Machine-learning estimates, not calculations

Calculations on the (Ti_Si + I_C) complex in 4H-SiC with surrogate DFT-HSE06 (remark: shallow levels aren't counted) yield a trap level E_t − E_v (2+/3+) of 1.37 eV.
Calculations on the (In_B + Ge_B) complex in h-BN (space group P6_3/mmc) with ML-predicted DFT-HSE06 yield an E_bind for Ge_B^{0} + In_B^{0} ⇌ (Ge_B–In_B)^{0} (energy released on pairing) of 0.2 eV.